Estimated by a model fitted to DFT

Compound; Functional; Remark; Interface separation energy [J m-2]
Zr₂Se(110) grown on InP(110); surrogate r²SCAN+rVV10; this method failed a lab check: work of separation; 2.31
Pm-3m YbIn(111) on Im-3m K(110); surrogate r²SCAN+rVV10; -; 1.01